Neural-network predictions for possibly hypothetical materials

Q: What does ML-r²SCAN give for C3Yb2 (I-43d, no. 220)?
A: The plasma energy ħω_p is 1.13 eV.

Task: estimate the ML-r²SCAN result for CGe4S3Se3Sn4 (P3m1, no. 156).
Answer: plasma energy ħω_p 1.30 eV

Task: estimate the ML-r²SCAN result for Ba5Sc (Amm2, no. 38).
Answer: plasma energy ħω_p 1.24 eV

Task: estimate the ML-r²SCAN result for Y2FeAl8 (P4/mmm).
Answer: plasma energy ħω_p 3.44 eV